Surrogate-model predictions

Crystal & Case & Functional & Remark & E(+1/0) − E_VBM [eV] \\
\hline
monoclinic HfO2 & vacant hafnium site paired with interstitial cobalt & ML-HSE06 & shallow levels aren't counted & 1.67 \\